# Values estimated by a neural network for real and hypothetical materials

With ML-r2SCAN+U and HSE06, we obtain for CaV6Cd2F30 [P1] a static permittivity of 7.

Calculations on Y3In2B3O12 [Ia-3d] with ML-r2SCANh yield a static permittivity of 12.

With ML-r2SCAN meta-GGA, we obtain for Y3TiAsO8 [P1] a static permittivity of 14.

Calculations on Y2ScGaS6 [P6_3] with ML-r2SCAN and PBEsol+U yield a static permittivity of 16.

Calculations on InMg2VO6 [Pnma] with ML-r2SCAN meta-GGA yield a static permittivity of 13.

With ML-r2SCAN and r2SCAN+rVV10, we obtain for MgAl2GeAs4 [I-4] a static permittivity of 11.

Calculations on Mg3Fe10Hg5O36 [P1] with ML-r2SCAN+U and HSE06 yield a static permittivity of 13.

With ML-r2SCAN meta-GGA, we obtain for K2PdCl6 [Fm-3m] a static permittivity of 7.

Calculations on Ti3Ni4As4 [I-42m] with ML-r2SCAN meta-GGA yield a static permittivity of 24.

With ML-r2SCAN meta-GGA, we obtain for Li3ZrCu2BiSe6 [P4_2/mmc] a static permittivity of 25.

With ML-r2SCAN+U and HSE06, we obtain for Sr6Ni5O15 [R-3] a static permittivity of 17.

With ML-r2SCAN and r2SCAN+rVV10, we obtain for Cs2LiNbPo4 [Fddd] a static permittivity of 9.

With ML-r2SCAN+U and HSE06, we obtain for FeTa3(VO4)6 [P-4] a static permittivity of 23.

Calculations on Na2AgScF6 [R3] with ML-r2SCAN meta-GGA yield a static permittivity of 7.

With ML-r2SCAN meta-GGA, we obtain for Ca2Sb2O7 [Fd-3m] a static permittivity of 12.

With ML-HSE06 hybrid DFT, we obtain for MgCd2Se3 [Cmc2_1] a static permittivity of 8.